According to ML-r2SCAN+rVV10 with HSE06 band edges, a Ru(11-20) contact to 1L-Bi2Te3 (remark: this method failed a lab check) has an n-SBH of -0.52 eV.
According to ML-r2SCAN+rVV10 with HSE06 band edges, an orthorhombic LiC(011)/cubic Y2Ti2O7(110) stack has a VBM of LiC relative to Y2Ti2O7 of 0.68 eV.
At the ML-DFT-r2SCAN level, BaSrTi2AlBN6 in P-1 shows an electronic part of the relative permittivity at the r²SCAN level of 5.66.
According to ML-DFT-r2SCAN, Cu2Au8Zn in C2/m has a modulus of elasticity in shear of 24.3 GPa.
At the ML-DFT-r2SCAN level, the (1 1 1) facet of Li3CuMg8In4S16 in Cm shows an IP of 5.00 eV.
At the ML model of an optimally tuned hybrid with spin-orbit coupling level, AuCuZrSe3 in Cmcm shows an estimated band-gap energy of 0.83 eV.
At the ML-DFT-r2SCAN level, the (1 0 -2) facet of SrNi(SeO4)2 in P-1 shows a specific surface energy of 0.42 J/m².
According to ML-DFT-r2SCAN, Ge8Te3SeO28 in P4_1 has a modulus of elasticity in shear of 45.6 GPa.